These calculated values have been blurred a little, so none is exact

[approximate r²SCAN] Rh (Fm-3m), He migration by the interstitial mechanism, fcc: 3D migration barrier = 0.2 eV
[approximate r²SCAN] orthorhombic nickel monosilicide, Vac(Ni)-mediated Co(Ni) diffusion: migration barrier height along [0 1 0] = 2.78 eV
[approximate r²SCAN] LiTaO3 (R3c), Co migration by the interstitial mechanism, rhombohedral, charge +3 (remark: At the highest saddle the closed shell isn't the lowest electronic state; If the spin changes on the way, to 2 unpaired electrons, the barrier in r2SCAN could be as low as 1.93 eV; If the spin changes on the way, to 2 unpaired electrons, the barrier in HSE06 could be as low as 1.76 eV; If the spin changes on the way, to 4 unpaired electrons, the barrier in r2SCAN in the smaller cell could be as low as 2.35 eV): 3D migration barrier = 3.62 eV
[approximate HSE] zinc monoxide (ZnO), Ru(i) diffusion, q=+3, unpaired electrons: 1 (remark: The search reached its limit of time before it had tried every likely hop, so a lower path is likelier than usual): 3D migration barrier = 1.86 eV
[approximate r²SCAN] gallium monophosphide (GaP), F(i) diffusion, q=-1: 3D migration barrier = 1.19 eV
[approximate HSE] polar orthorhombic hafnium dioxide, Mn(i) diffusion, q=+3, unpaired electrons: 4 (remark: r2SCAN's barrier changed by +0.44 eV from the smaller supercell to the larger, so it may not be converged in the cell's size): migration barrier height along [0 0 1] = 2.49 eV
[approximate HSE] zinc telluride (ZnTe), Be(i) diffusion, q=+2: 3D migration barrier = 0.54 eV
[approximate r²SCAN] α-quartz silicon(IV) oxide, As(i) diffusion, q=+1, unpaired electrons: 2 (remark: The lowest form's or the saddle's largest moves, in the smaller cell and then in HSE06, add up to over 0.8 Å, so HSE06's value is less sure): migration barrier height along [0 0 1] = 0.41 eV
[approximate HSE] rhombohedral yttrium oxide fluoride, Vac(Y)-mediated Ga(Y) diffusion, q=-3: energy barrier for migration within the (0 0 1) plane = 2.12 eV
[approximate r²SCAN] gallium(III) antimonide (GaSb), Vac(Ga)-mediated Ge(Ga) diffusion, q=-2: 3D migration barrier = 2.05 eV
[approximate r²SCAN] germanium (Ge), Vac(Ge)-mediated Si(Ge) diffusion, q=-2, unpaired electrons: 2 (remark: The lowest form has the vacancy as far from the guest as the definition allows, so they may repel, and be kept together only by the definition; At the lowest form or the saddle a carrier is only weakly bound, and spreads over much of the supercell; If the spin changes on the way, to 0 unpaired electrons, the barrier in r2SCAN could be as low as 0.39 eV; If the spin changes on the way, to 0 unpaired electrons, the barrier in HSE06 could be as low as 0.41 eV): 3D migration barrier = 0.26 eV
[approximate r²SCAN] α-quartz germanium oxide, Ru(i) diffusion, q=+1, unpaired electrons: 3: migration barrier height along [0 0 1] = 0.19 eV